# Predictions of a model fitted to DFT for materials that may not exist (not first-principles results)

Q: What does an ML model of the study of adsorption in HSE06 (starting from r2SCAN's structures) give for the (001) surface of YBi3Sb (space group I4mm)?
A: The hydrogen adsorption energy calculated with the HSE06 hybrid functional is 0.33 eV.

Q: What does an ML model of the study of adsorption in HSE06 (starting from r2SCAN's structures) give for BaPd2Ga2(1 1 1) (space group Fddd, No. 70)?
A: The CO adsorption energy (HSE06) is -1.07 eV.

Task: estimate the ML model of the study of adsorption in HSE06+D4 (starting from r2SCAN's structures) result for Pd3Pb3Bi4(1 0 0) (space group Pnnm, No. 58).
Answer: CO adsorption energy (HSE06+D4) -0.65 eV

Q: What does an ML model of the study of adsorption in HSE06 (starting from r2SCAN's structures) give for the (100) surface of Zr2Se (space group Pnma)?
A: The hydrogen adsorption energy calculated with the HSE06 hybrid functional is -1.35 eV.

Q: What does an ML model of the study of adsorption in HSE06+D4 (starting from r2SCAN's structures) give for TlCa3InTe4(01-12) (space group P-3m1, No. 164)?
A: The O* adsorption energy ΔE_ads (hybrid DFT, HSE06+D4) is 0.44 eV.

Task: estimate the ML-RPBE result for MgPd4Sb2(2 1 1) (space group P4_2/mnm, No. 136).
Answer: E_ad of H using RPBE -0.15 eV

Q: What does ML-RPBE give for LaFe2B6(0 1 0) (space group Immm, No. 71)?
A: The E_ad of N using RPBE is -1.00 eV.

Q: What does an ML model of the study of adsorption in HSE06+D4 (starting from r2SCAN's structures) give for TaRhAu2(0 0 1) (space group Pmma, No. 51)?
A: The CO adsorption energy (HSE06+D4) is -0.64 eV.

Task: estimate the ML model of the study of adsorption in HSE06 (starting from r2SCAN's structures) result for Mn2CoRu(1 0 0) (space group Pmmm, No. 47).
Answer: sulfur adsorption energy calculated with the HSE06 hybrid functional -2.55 eV

Q: What does an ML model of the study of adsorption in HSE06+D4 (starting from r2SCAN's structures) give for the (100) surface of LuGaO3 (space group C2/m)?
A: The NH3 adsorption energy (HSE06+D4) is -0.78 eV.

Task: estimate the ML-BEEF-vdW, on RPBE's structures result for strontium monogermanide(0 2 1) (space group Cmcm, No. 63).
Answer: ΔE_ads of H* (DFT, BEEF-vdW) -0.23 eV

Task: estimate the ML-BEEF-vdW, on RPBE's structures result for V6Mg5(10-11) (space group P6_3/mmc, No. 194).
Answer: ΔE_ads of H* (DFT, BEEF-vdW) -0.68 eV